Approximate values: calculated results with some random noise added.

Method: approximate HSE06 hybrid DFT; property: binding energy Eb for Fermi energy at mid-gap (energy released on pairing); structure: the Si_Ga–Zn_Ga center in gallium(III) arsenide; value: about 0.4 eV.
Using approximate HSE06 hybrid DFT, we find that the binding energy Eb for Fermi energy at mid-gap (energy released on pairing) for the Li_Ga–H_i center in monoclinic gallia is 1.3 eV.
The approximate HSE06 hybrid DFT value of the binding energy Eb for Fermi level at the host's own trapped hole's level (energy released on pairing) for the S_O–S_O center in monoclinic hafnium dioxide (remark: the host may rearrange around S_O–S_O(+8); S_O–S_O(+8) may not be converged; S_O(+8) may not be converged; a level of S_O–S_O may be missing) is about -6.1 eV.
Result for the Cl_O–Zr_Al center in alpha-aluminium oxide, approximate HSE06 hybrid DFT level, binding energy Eb for (Cl_O–Zr_Al)^{+2} from Cl_O^{+1} + Zr_Al^{+1} (energy released on pairing): -0.2 eV.
For N on C's site next to O on C's site in 3C-SiC (F-43m), we find the approximate HSE06 hybrid DFT binding energy Eb for (N_C–O_C)^{+1} from N_C^{+1} + O_C^{0} (energy released on pairing) to be about 0.00 eV.
The value we adopt for the approximate r2SCAN meta-GGA binding energy Eb for (Mg_Zr–Mg_Zr)^{0} from Mg_Zr^{0} + Mg_Zr^{0} (energy released on pairing) of Mg on Zr's site next to Mg on Zr's site in monoclinic ZrO2 (P21/c) (remark: the host may rearrange around Mg_Zr–Mg_Zr(0)) is about 1.16 eV.
The table lists the approximate r2SCAN meta-GGA binding energy Eb for (Al_Hf–Al_Hf)^{0} from Al_Hf^{0} + Al_Hf^{0} (energy released on pairing) for Al on Hf's site next to Al on Hf's site in HfO2 (Pca21) (remark: the host may rearrange around Al_Hf–Al_Hf(0)) as about 1.0 eV.
